Properties predicted by machine learning for possibly hypothetical materials (not calculations):

Ca3Mg2Fe(SiO3)6 in P-1, at 300 K; ML-r2SCAN+U; c-axis phonon thermal conductivity kph 4.5 W m⁻¹ K⁻¹
Ca4SSe3 in R-3m, 300 K; ML-r2SCAN+rVV10; c-axis phonon thermal conductivity kph 9.2 W m⁻¹ K⁻¹
MgSiAs2 in R3m, at 300 K; ML-r2SCAN; c-axis phonon thermal conductivity kph 13.5 W m⁻¹ K⁻¹
PbPt3Se16Sr18 in P2, 300 K; ML-r2SCAN+rVV10; c-axis phonon thermal conductivity kph 1.91 W m⁻¹ K⁻¹